Machine-learning estimates, not calculations

1. I4₁/amd YSi₂ (103)/R3̄m GeSb₂Te₄ (0001): ML-r2SCAN+rVV10 (remark: this method failed a lab check: work of separation) ideal work of separation 0.48 J/m2
2. Fm3̄m Pt (111)/Fm3̄m Pd (110): ML-r2SCAN+rVV10 ideal work of separation 3.41 J/m2
3. C2/m NbTe₂ (201̄)/Pm3̄m ScPt₃ (111): ML-r2SCAN+rVV10 ideal work of separation 1.59 J/m2
4. In (101) on top of C-terminated Ti₃AlC (001): ML-r2SCAN+rVV10 (remark: this method has passed no lab check, and failed one on pairs that react) ideal work of separation 2.07 J/m2
5. I4/mmm Ba₃In₂O₆ (001)/Fm3̄m CaS (100): ML-r2SCAN+rVV10 ideal work of separation 1.26 J/m2
6. I4̄ Ni₃P (100)/I4/mcm Ta₂Ni (211): ML-r2SCAN+rVV10 ideal work of separation 5.18 J/m2
7. Fm3̄m Ag (111)/Fm3̄m K₂S (111): ML-r2SCAN+rVV10 (remark: this method failed a lab check: work of separation) ideal work of separation 0.36 J/m2
8. Pm-3m PdCu3(100) on Fm-3m Cu(110): ML-r2SCAN+rVV10 ideal work of separation 3.28 J/m2
9. RuAl(110) on WO2(100) (tugarinovite structure): ML-r2SCAN+rVV10 (remark: this method has passed no lab check, and failed one on pairs that react) ideal work of separation 2.3 J/m2
10. Li (110) on top of WO₃ (1̄01): ML-r2SCAN+rVV10 (remark: this method failed a lab check: a work of adhesion's change between two substrates) ideal work of separation 2.07 J/m2
11. Ir(001) on Mo5Si3(101) (W5Si3 structure): ML-r2SCAN+rVV10 (remark: this method has passed no lab check, and failed one on pairs that react) ideal work of separation 5.45 J/m2
12. I4/mmm In(001) on P4/mmm SrNb4O6(001): ML-r2SCAN+rVV10 ideal work of separation 0.88 J/m2
13. I4/mmm Gd₂BiO₂ (103)/Im3̄m Nb (110): ML-r2SCAN+rVV10 ideal work of separation 2.64 J/m2
14. P6322 Ni3N(11-21) on P-3m1 TiSe2(0001): ML-r2SCAN+rVV10 ideal work of separation 1.33 J/m2
15. P6₃/mmc Ti (0001)/P6₃/mmc Pt₂B (0001): ML-r2SCAN+rVV10 ideal work of separation 5.87 J/m2
16. Im3̄m W (110)/R3̄m Ca₂AsI (101̄4): ML-r2SCAN+rVV10 (remark: this method failed a lab check: work of separation) ideal work of separation 1.46 J/m2
17. P6422 TaSi2(10-10) on Cmcm CrB(021): ML-r2SCAN+rVV10 ideal work of separation 5.04 J/m2
18. Ce (001) on top of MgAl₂O₄ (001): ML-r2SCAN+rVV10 (remark: this method failed a lab check: a work of adhesion's change between two substrates) ideal work of separation 1.03 J/m2
19. R-3m Bi4Se3(0001) on P4/nmm SnO(001): ML-r2SCAN+rVV10 (remark: this method failed a lab check: work of separation) ideal work of separation 0.33 J/m2
20. P6₃/mcm Sc₅Si₃ (0001)/Cmcm BaZnOS (011): ML-r2SCAN+rVV10 (remark: this method failed a lab check: work of separation) ideal work of separation 1.92 J/m2
21. Fm3̄m HoTe (100)/I4₁/amd LuVO₄ (110): ML-r2SCAN+rVV10 (remark: this method failed a lab check: work of separation) ideal work of separation 0.89 J/m2
22. P6₃/mmc V₂AlC (0001)/Im3̄m Ta (100): ML-r2SCAN+rVV10 ideal work of separation 4.53 J/m2
23. I4₁/a SrWO₄ (001)/R3̄m LiCoO₂ (101̄4): ML-r2SCAN+rVV10 ideal work of separation 0.94 J/m2
24. P6₃/mcm Nb₅N₆ (0001)/Fm3̄m BaF₂ (111): ML-r2SCAN+rVV10 (remark: this method failed a lab check: work of separation) ideal work of separation 1.02 J/m2
25. Fd3̄m Bi₂Ru₂O₇ (110)/Pm3̄m FeCo (110): ML-r2SCAN+rVV10 ideal work of separation 2.74 J/m2
26. Ce(111) on YTaO4(−111) (M′-fergusonite structure): ML-r2SCAN+rVV10 (remark: this method failed a lab check: a work of adhesion's change between two substrates) ideal work of separation 1.63 J/m2
27. Pbcn V₂C (010)/I4/mcm Hf₂Ge (211): ML-r2SCAN+rVV10 ideal work of separation 4.23 J/m2
28. Fm3̄m KCl (110)/Pa3̄ MgSe₂ (100): ML-r2SCAN+rVV10 ideal work of separation 0.33 J/m2
29. Pm-3m Cu3Au(110) on I-43d Bi4Si3O12(110): ML-r2SCAN+rVV10 (remark: this method failed a lab check: work of separation) ideal work of separation 1.01 J/m2
30. Im3̄m Ta (110)/Fddd TiSi₂ (111): ML-r2SCAN+rVV10 ideal work of separation 3.88 J/m2
31. Sb(0001) on YTaO4(010) (M′-fergusonite structure): ML-r2SCAN+rVV10 (remark: this method failed a lab check: a work of adhesion's change between two substrates) ideal work of separation 0.34 J/m2
32. Ce(111) on N-ended Ta2N(−12−11) (ε-Fe2N structure): ML-r2SCAN+rVV10 (remark: this method has passed no lab check, and failed one on pairs that react) ideal work of separation 3.28 J/m2